According to ML-r²SCAN+rVV10 with HSE06 band edges, monolayer BiOCl on Au(100) (remark: this method failed a lab check) has a barrier height Φ_Bn of 0.0 eV.